Estimated by a model fitted to DFT

P63mc BeO(0001)A on Fm-3m NaCl(100) was studied in surrogate r²SCAN+rVV10, where its separation work equals 0.42 J/m².
a film of hcp Tl(0001) on β-Mo2N(001) was studied in surrogate r²SCAN+rVV10, where its separation work equals 1.59 J/m².
Within surrogate r²SCAN+rVV10, a film of c-BN(111)A on orthorhombic SrCaGe(100) is found to have a separation work of 1.81 J/m².
a film of C15 YRh2(100) on orthorhombic ZrGe2(021) was studied in surrogate r²SCAN+rVV10, where its separation work equals 3.12 J/m².
Within surrogate r²SCAN+rVV10, the Ag(111)/Mo2N(101) (anti-anatase structure) interface (remark: this method has passed no lab check, and failed one on pairs that react) is found to have an ideal work of separation (W_sep) of 2.09 J/m².
Within surrogate r²SCAN+rVV10, Pm-3m MgPd(110) on P-4m2 InGaSb2(100) [zincblende (110)] (remark: this method failed a lab check: work of separation) is found to have a separation work of 1.46 J/m².
Cmcm CaTi2O4(021) on Cmce Ga(111) was studied in surrogate r²SCAN+rVV10, where its separation work equals 2.33 J/m².
Within surrogate r²SCAN+rVV10, a film of tetragonal TiGa3(112) on cubic CuCl(110) (remark: this method failed a lab check: work of separation) is found to have a separation work of 1.07 J/m².
a film of cubic HfW2(100) on orthorhombic Sr2Sn(001) was studied in surrogate r²SCAN+rVV10 (remark: this method failed a lab check: work of separation), where its separation work equals 2.12 J/m².
Within surrogate r²SCAN+rVV10, a film of cubic YPd3(111) on antiperovskite Ti3AlN(111) is found to have a separation work of 3.8 J/m².
a film of cubic YPd3(110) on hexagonal Cr2AlC(10-10) was studied in surrogate r²SCAN+rVV10, where its separation work equals 2.59 J/m².
a film of trigonal La2O2S(0001) on cubic ZnSe(111)A was studied in surrogate r²SCAN+rVV10, where its separation work equals 0.88 J/m².
Within surrogate r²SCAN+rVV10, P4/mmm CoPt(001) on C2/m Nb2Se(001) is found to have a separation work of 2.57 J/m².
a film of hexagonal ZrB2(10-11) on cubic Mo3Ga(100) was studied in surrogate r²SCAN+rVV10, where its separation work equals 3.87 J/m².
Within surrogate r²SCAN+rVV10, Pm-3m TmTl(110) on Fd-3m ScNi2(100) is found to have a separation work of 2.77 J/m².
Within surrogate r²SCAN+rVV10, Pn-3m Cu2O(111) on Fm-3m SrSe(100) is found to have a separation work of 1.11 J/m².